Calculated results with some random noise added

compound	space group	system	theory	remark	result
monoclinic HfO2	-	nearest-neighbour configuration of Ca at a site normally held by Hf and substitutional Ba on the Hf site	approximate HSE06	the host may rearrange around Ba_Hf–Ca_Hf(0); the host may rearrange around Ba_Hf(0); the host may rearrange around Ca_Hf(0)	binding energy with pair and constituents neutral 2.02 eV
4H-SiC	P63mc	Ga replacing a Si atom paired with a vacant Si site	approximate HSE06	Ga_Si–v_Si(0) can rearrange into a lower defect; Ga_Si–v_Si(-1) can rearrange into a lower defect; Ga_Si–v_Si can rearrange into a lower defect	thermodynamic 0/-1 level above the valence band 0.7 eV
wurtzite AlN	P63mc	single Zr atom replacing Al immediately neighbouring one Zr atom in place of a host Al atom	approximate HSE06	-	E(+2/+1) − E_VBM 3.36 eV
wurtzite GaN	-	W_i with charge +2, unpaired electrons: 2	approximate HSE06	-	migration enthalpy (within the (0 0 1) plane) 1.1 eV
monoclinic ZrO2	P21/c	Sc_Zr-Si_Zr pair	approximate HSE06	some electrons of Sc_Zr–Si_Zr(-2) may be the host's own	-1/-2 level below the conduction band minimum 0.15 eV
beta-Ga2O3	-	Al on Ga's site next to C on O's site	approximate HSE06	-	energy of the -1/-2 transition above the valence band top 3.83 eV
HfZrO4	Pc	single O vacancy directly beside substitutional Sr on the Hf site, an ordered alloy	approximate HSE06	-	complex binding energy with E_F at the conduction band's bottom 0.14 eV
alpha-Al2O3	R-3c	nearest-neighbour configuration of La on the Al sublattice and C on the Al sublattice	approximate HSE06	-	charge-conserving binding energy for C_Al(+1) + La_Al(0) → C_Al–La_Al(+1) 0.75 eV
hexagonal La2O3	-	Al_La-V_O complex	approximate HSE06	-	energy released by the reaction Al_La(-1) + v_O(0) → Al_La–v_O(-1) 0.04 eV
silicon	-	Sn_Si–V_Si complex with charge -1, unpaired electrons: 1	approximate HSE06	-	migration energy (in all three dimensions) 1.31 eV
rhombohedral LaAlO3	R-3c	first-neighbour pair formed by the La vacancy and an extra H atom between lattice sites	approximate HSE06	the host may rearrange around v_La–H_i(+2); a lower state of v_La–H_i(+2) may be missing; the host may rearrange around v_La–H_i(+1)	ε(+2/+1) referenced to the valence band edge 0.27 eV
alpha-quartz GeO2	P3121	Y occupying one Ge site immediately neighbouring Y occupying one Ge site	approximate HSE06	Y_Ge can rearrange into a lower defect	binding energy at E_F = mid-gap 0.64 eV